Estimates, from a fitted model

Note that the room-temperature ML-estimated lattice part of the thermal conductivity of Mg2Mn2Sb6Sr5 is 1.28 W/(m K).